Approximate values from a learned model (not first-principles results):

When non-crystalline Si0.65Mg0.35O0.931N0.479 is calculated with ML-r2SCAN (remark: a learned potential made the glass), the estimated band gap including tail states is 3.37 eV.